# Estimates from a network trained on simulations for known or invented materials (not simulated directly)

Formula, Functional, Remark, Result
amorphous Si65Mg15Ca14Zn6 oxide, ML-r²SCAN, a learned potential made the glass, low-frequency dielectric constant 6.40
GaAs–AlGaAs (Al content 37.5%) heterointerface on a (110) Ge substrate, ML-HSE06+SOC, this method failed a lab check, valence band offset ΔE_v (positive if lower in Al0.375Ga0.625As) 0.22 eV